Machine-learning estimates, not calculations

m-HfO2, nearest-neighbor Lu_Hf–Se_O pair
functional: ML-estimated hybrid DFT (HSE06)
remark: shallow levels aren't counted
transition level above valence band (+3/+1): 1.41 eV

monoclinic ZrO2 in P21/c, nearest-neighbor Ca_Zr–Zn_Zr pair
functional: surrogate hybrid DFT (HSE06)
remark: shallow levels aren't counted
transition level above valence band (-1/-2): 1.28 eV